Calculated results with some random noise added

| Compound | Space group | System | Functional | Association energy ((In_Hf-Hᵢ)⁺ formed from In_Hf⁰ + Hᵢ⁺, positive if bound) [eV] |
|---|---|---|---|---|
| monoclinic hafnium dioxide | P2₁/c | H–In defect pair (Hᵢ–In_Hf) | approximate HSE06 | 0.36 |